Re3CaCs2Se4Br5 in P21/c by ML-r2SCAN+rVV10 shifted to the HSE06 gap => birefringence in the long-wavelength limit 0.061
strontium titanium nitride (SrTi4N6) in Cmcm by ML-r2SCAN shifted to the HSE06 gap => birefringence in the long-wavelength limit 0.32